Sc5Nb5Cu3Ni2S5 (#28) | ML-hybrid DFT (HSE06) | predicted band-gap energy 0.00 eV
CaHfIn2SiO8 (#14) | ML-DFT (r2SCAN) | G-modulus 55 GPa
Ca2Pd7GaP3 (#119) | ML-DFT (r2SCAN) | bulk modulus B_0 130 GPa
Zn2Cd3As2SeS7(01-15) slab (#160) | ML-r²SCAN+rVV10 | surface formation energy 0.59 J/m2
W3SrSe2S6 (P21/c) | ML-r²SCAN+rVV10 (remark: without LO-TO splitting) | maximum zone-center phonon frequency (no LO-TO splitting) 442 1/cm
CdAg2Sn2GeSe4S4 (#8), neutral Ag vacancy (V_Ag), Ag-rich | ML-r²SCAN+rVV10 | E_form 0.86 eV
Mn2Co4Si3 (P3m1), Mn and Si on each other's sites, charge: 0 | ML-DFT (r2SCAN) | energy required to interchange two atoms on nearby lattice sites 0.60 eV
amorphous Pb20Se68Te12 | ML-r²SCAN+rVV10 (remark: a learned potential made the glass) | formation energy relative to the pure elements -0.08 eV/atom
Mo (110) on a C (110) (diamond type) substrate | ML-r²SCAN+rVV10 with HSE06 band edges | n-type barrier height 4.14 eV
Se2Br2Cl2 (#1) | ML-r²SCAN+rVV10 | G-modulus 5.6 GPa
GdCr2SbO6 (Pc) | ML-evGW0 | predicted band-gap energy 3.42 eV
amorphous zirconium hafnium oxynitride (Zr0.74Hf0.26O1.381N0.413) | ML-r²SCAN+rVV10 (remark: a learned potential made the glass) | mass density 6.68 g/cm^3